Q: What does ML-DFT (r2SCAN) give for a (102)-oriented surface of Cs3KZn2Sn2 [Pm]?
A: The surface energy γ is 0.22 J/m2.

Task: estimate the ML-r²SCAN on a learned potential's paths result for zinc vacancy (Va_Zn) diffusion in ZnCr2SnO6 [R3] (ion charge: 2, path: the easiest).
Answer: migration energy 1.94 eV